Properties predicted by machine learning for known or invented materials:

KBaF3 (P4/mbm), at 300 K by ML-r2SCAN → lattice contribution to thermal conductivity in the isotopically pure limit 1.81 W/m-K